Estimates, from a fitted model

For each compound: ML-estimated rigidity modulus [gigapascals]; ML-estimated bulk modulus [GPa]
Zn0.4Ca1.6SiH2O5 (space group No. 44): 35.7 81
Cs4Hf2NiBr2Cl12: 9.2 17.3
W0.93Zr0.07: 142 299
Mg0.95Ni0.05F2: 57 104
Al6Cu3O25PSm7: 70 151
Al2Lu2O7Sr: 111 188
Ba0.92Pt4Sb9.61Sn2.39: 35.7 88
SbH18N3O7: 11.1 18.8